ML-r²SCAN gives orthorhombic Ca2CuO3 (dicalcium cuprate) (Immm) (300 K) a phonon frequency below which 50% of the heat is carried of 104 1/cm.
ML-r2SCAN+U gives monoclinic V4Sn2Se9O24 (C2/m) (300 K) a phonon frequency below which 50% of the heat is carried of 39.6 1/cm.
ML-r²SCAN predicts that triclinic Cs2Ca(HfO3)2 (P1) (300 K) has a phonon frequency below which 50% of the heat is carried of 51.6 1/cm.
ML-r²SCAN gives VSiNO3 (P21/c) (at 300 K) a phonon frequency below which 50% of the heat is carried of 82.6 1/cm.
ML-r2SCAN+U predicts that trigonal BaMnVCrF9 (P312) (300 K) has a phonon frequency below which 50% of the heat is carried of 44.8 1/cm.
ML-r²SCAN predicts that orthorhombic CaZnO2 (calcium zinc oxide) (Pna21) (300 K) has a phonon frequency below which 50% of the heat is carried of 65.0 1/cm.
ML-r2SCAN+U predicts that Rb2LiMgO4 (P21212) (at 300 K) has a phonon frequency below which 50% of the heat is carried of 44.6 1/cm.
ML-r²SCAN predicts that orthorhombic Hg3P4 (mercury phosphide) (Fdd2) (300 K) has a phonon frequency below which 50% of the heat is carried of 28.7 1/cm.
ML-r²SCAN gives IrGaS2 (R-3m) (at 300 K) a phonon frequency below which 50% of the heat is carried of 64.6 1/cm.
ML-r²SCAN predicts that titanite-type NaTiO(PO4) (300 K) has a phonon frequency below which 50% of the heat is carried of 100 1/cm.
ML-r²SCAN predicts that orthorhombic Na2ZnGeS4 (Pmn21) (300 K) has a phonon frequency below which 50% of the heat is carried of 38.6 1/cm.
ML-r2SCAN+rVV10 predicts that rhombohedral Rb3Tb3TaSbS10 (R-3m) (300 K) has a phonon frequency below which 50% of the heat is carried of 32.0 1/cm.
ML-r²SCAN predicts that monoclinic Sr3Si4Sb6 (P21/m) (300 K) has a phonon frequency below which 50% of the heat is carried of 34.7 1/cm.
ML-r²SCAN predicts that hexagonal Y2Sc4Te3S6 (P63/mmc) (300 K) has a phonon frequency below which 50% of the heat is carried of 49.1 1/cm.
ML-r2SCAN+rVV10 predicts that tetragonal Gd3Te2SCl3 (P4/nmm) (300 K) has a phonon frequency below which 50% of the heat is carried of 53.6 1/cm.
ML-r²SCAN gives rhombohedral Ga6Hg4S13 (gallium mercury sulfide) (R-3m) (300 K) a phonon frequency below which 50% of the heat is carried of 27.6 1/cm.